ML-DFT-r2SCAN predicts that TaV on amorphous hafnium silicate, with 7 interfacial O atoms per nm² (remark: a learned potential made the glass; this method failed a lab check) has an effective work function of the metal on the dielectric of 4.51 eV.
ML-DFT-r2SCAN gives Cd3Si on amorphous zirconia, with 4.5 interfacial O atoms per nm² (remark: a learned potential made the glass; this method failed a lab check) an effective work function of the metal on the dielectric of 4.39 eV.
ML-DFT-r2SCAN predicts that crystalline tungsten carbide on amorphous hafnium silicate (remark: a learned potential made the glass; this method failed a lab check) has an effective work function of the metal on the dielectric of 4.52 eV.
ML-DFT-r2SCAN gives Zr3Mg on amorphous hafnium oxide (remark: a learned potential made the glass; this method failed a lab check) an effective work function of the metal on the dielectric of 3.38 eV.